Properties predicted by machine learning

We ran ML-r2SCAN+rVV10 with HSE06 band edges on an Al(100) contact to monolayer BiOCl (remark: this method failed a lab check) and found that its electron barrier height is -0.20 eV.
We ran ML-hybrid DFT (HSE06) on vanadium replacing Na in monoclinic Sn5ZnNa2 (space group C2) (remark: further charges may be stable) and found that its charge-state transition level (+1/0) referenced to the VBM is 0.35 eV.
We ran an ML model of a dielectric-dependent hybrid + SOC on the NaSbO3–KTaO3 heterointerface, pseudomorphic on Sr0.5Ca0.5TiO3(001) (remark: this method failed a lab check) and found that its conduction band offset of KTaO3 with respect to NaSbO3 is 0.86 eV.
When Nb5Hf3S20 (space group Cm) is calculated with ML-r2SCAN+rVV10, the estimated bandgap is 0.00 eV.